Zn0.8125Mg0.1875Se/ZnS0.625Se0.375 on Zn0.6875Cd0.3125S(001) / ML-HSE06 with spin–orbit coupling (remark: this method failed a lab check) / conduction-band offset (ZnS0.625Se0.375 minus Zn0.8125Mg0.1875Se) 0.09 eV
junction between InP0.25As0.75 and Ga0.75Al0.25Sb, coherently strained to (001)-oriented InAs / ML-HSE06 with spin–orbit coupling (remark: this method failed a lab check) / conduction-band offset (Al0.25Ga0.75Sb minus InAs0.75P0.25) 1.01 eV
junction between In0.1875Al0.0625Ga0.75As and Hg0.125Zn0.25Cd0.625S0.875Te0.125, coherently strained to (001)-oriented InP / ML-HSE06 with spin–orbit coupling (remark: this method failed a lab check) / conduction-band offset (Hg0.125Zn0.25Cd0.625S0.875Te0.125 minus In0.1875Al0.0625Ga0.75As) -0.09 eV
In0.5625Ga0.4375As/In0.375Al0.625As on InAs(110) / ML-HSE06 with spin–orbit coupling (remark: this method failed a lab check) / conduction-band offset (In0.375Al0.625As minus In0.5625Ga0.4375As) 0.63 eV